ML estimates for materials that may not exist

ML-r2SCAN meta-GGA predicts that RbBiS2 (C2/c) has an effective mass of holes of 1.5 m₀.
ML-r²SCAN+U gives TlMnMo₂O₆ (P1̄, triclinic) an effective mass of holes of 4 m₀.
ML-r²SCAN+rVV10 gives ThCs₂IBr₅ (I4mm, tetragonal) an effective mass of holes of 1.6 m₀.
ML-r²SCAN+rVV10 gives P₂S₇ (P4₂/mnm, tetragonal) an effective mass of holes of 2.5 m₀.
ML-r2SCAN meta-GGA predicts that KNa2InF6 (R3) has an effective mass of holes of 36 m₀.
ML-r²SCAN+rVV10 gives InCuRbBr₆ (P3̄1c, trigonal) an effective mass of holes of 11 m₀.
ML-r²SCAN+rVV10 gives Pb₂RbKSb₂ (P3m1, trigonal) an effective mass of holes of 0.32 m₀.
ML-r²SCAN+rVV10 gives HfGe₂O₃F₆ (P1̄, triclinic) an effective mass of holes of 5 m₀.